Within ML-DFT-r2SCAN, CoTl2S4 (cobalt thallium sulfide) (space group I-4, tetragonal) (remark: without LO-TO splitting) is found to have an ω_max(Γ) of 326 cm^-1.

Within ML-r2SCAN+rVV10, B-terminated TiB2(0001) (aluminium diboride structure) with a Bi(0001) overlayer (remark: this method failed a lab check) is found to have a work of interfacial separation per unit area of 1.45 J m-2.